Estimates from a network trained on simulations for materials that may not exist.

[ML-r2SCAN+rVV10 with HSE06 band edges] P42/mnm SnO2(101) grown on Pnma Sb2Se3(100): valence offset (film less substrate) = -2.37 eV
[ML-r2SCAN+rVV10 with HSE06 band edges] Fd-3m C(111) grown on Fm-3m Be2C(111): valence offset (film less substrate) = -0.59 eV
[ML-r2SCAN+rVV10 with HSE06 band edges] P-3m1 La2O3(0001) on C2/m SrBi2O4(100): valence offset (film less substrate) = -0.33 eV
[ML-r2SCAN+rVV10 with HSE06 band edges] F-43m ZnTe(110) grown on P63/mmc BN(0001): valence offset (film less substrate) = 1.37 eV
[ML-r2SCAN+rVV10 with HSE06 band edges] Fm-3m SrSe(100) on Pnma Mg2SiO4(101): valence offset (film less substrate) = 2.26 eV
[ML-r2SCAN+rVV10 with HSE06 band edges] P63/mmc SrIn2P2(10-12) grown on R3m InSe(0001): valence offset (film less substrate) = 1.31 eV
[ML-r2SCAN+rVV10 with HSE06 band edges] Fm-3m PbTe(110) grown on F-43m ZnSe(110): valence offset (film less substrate) = 0.78 eV
[ML-r2SCAN+rVV10 with HSE06 band edges] R-3m TlBiS2(10-11) grown on I-42d AgAlTe2(101): valence offset (film less substrate) = 0.04 eV
[ML-r2SCAN+rVV10 with HSE06 band edges] C2/c PrNbO4(22-1) grown on Fdd2 Au2O3(010) (remark: 4f levels left out): valence offset (film less substrate) = -0.83 eV
[ML-r2SCAN+rVV10 with HSE06 band edges] C2/m SrBi2O4(100) grown on P21/c La2SiO5(10-1): valence offset (film less substrate) = 0.93 eV
[ML-r2SCAN+rVV10 with HSE06 band edges] P-1 In4Sn3O12(01-1) on P42/mnm TiO2(110): valence offset (film less substrate) = -0.53 eV
[ML-r2SCAN+rVV10 with HSE06 band edges] F-43m ZnS(110) grown on Fddd Sc2S3(001): valence offset (film less substrate) = -0.12 eV
[ML-r2SCAN+rVV10 with HSE06 band edges] Pnma YAlO3(001) on Pnnm RuSb2(110): valence offset (film less substrate) = -3.19 eV
[ML-r2SCAN+rVV10 with HSE06 band edges] P63/mmc MoSe2(0001) on R-3m Bi2Te2S(0001): valence offset (film less substrate) = 0.04 eV
[ML-r2SCAN+rVV10 with HSE06 band edges] Pnma Na2S5(110) grown on P42/mnm SnO2(110): valence offset (film less substrate) = 2.31 eV
[ML-r2SCAN+rVV10 with HSE06 band edges] Pna21 LiB3O5(100) grown on Fm-3m Rb2SnCl6(110): valence offset (film less substrate) = -0.77 eV
[ML-r2SCAN+rVV10 with HSE06 band edges] P63mc ZnO(11-20) grown on Fm-3m GeTe(110): valence offset (film less substrate) = -2.62 eV
[ML-r2SCAN+rVV10 with HSE06 band edges] P-43m Cu3TaS4(100) grown on R-3m RbErS2(10-11) (remark: 4f levels left out): valence offset (film less substrate) = 0.25 eV
[ML-r2SCAN+rVV10 with HSE06 band edges] Fm-3m LiF(100) on P42/mnm SnO2(100): valence offset (film less substrate) = -1.82 eV
[ML-r2SCAN+rVV10 with HSE06 band edges] Fm-3m Mg2Ge(111) grown on P63mc CdSe(10-10): valence offset (film less substrate) = 1.40 eV
[ML-r2SCAN+rVV10 with HSE06 band edges] Fm-3m CaS(100) on I-42d CuInSe2(101): valence offset (film less substrate) = -0.84 eV
[ML-r2SCAN+rVV10 with HSE06 band edges] R-3 CaPtF6(01-12) grown on Pnma TlF3(101): valence offset (film less substrate) = 1.61 eV
[ML-r2SCAN+rVV10 with HSE06 band edges] I-4 BPO4(100) grown on Cmc21 Al4CO4(010): valence offset (film less substrate) = -2.51 eV
[ML-r2SCAN+rVV10 with HSE06 band edges] P-3m1 MgO2H2(0001) grown on R-3m RbDyO2(10-11) (remark: 4f levels left out): valence offset (film less substrate) = -1.03 eV
[ML-r2SCAN+rVV10 with HSE06 band edges] P4/nmm LaSF(001) grown on P63mc AlN(10-10), coincidence cell 2: valence offset (film less substrate) = 0.10 eV
[ML-r2SCAN+rVV10 with HSE06 band edges] Fm-3m ThO2(110) on Fm-3m ZrO2(110), fit 2: valence offset (film less substrate) = -0.46 eV
[ML-r2SCAN+rVV10 with HSE06 band edges] P63/mmc MgMoN2(0001) grown on P4mm BaTiO3(210): valence offset (film less substrate) = 3.46 eV
[ML-r2SCAN+rVV10 with HSE06 band edges] Fm-3m LaP(100) on I-43m Li3NbO4(100): valence offset (film less substrate) = 3.90 eV
[ML-r2SCAN+rVV10 with HSE06 band edges] I-42d CuBS2(110) grown on P42/mnm TiO2(100): valence offset (film less substrate) = 2.26 eV
[ML-r2SCAN+rVV10 with HSE06 band edges] I41/a CaWO4(001) on I-42d CuGaS2(101): valence offset (film less substrate) = -3.39 eV
[ML-r2SCAN+rVV10 with HSE06 band edges] R-3 CaPdF6(01-12) grown on Pm-3m SrTiO3(100): valence offset (film less substrate) = -2.12 eV
[ML-r2SCAN+rVV10 with HSE06 band edges] R-3m YOF(0001) grown on Pnma YCuS2(101): valence offset (film less substrate) = -2.48 eV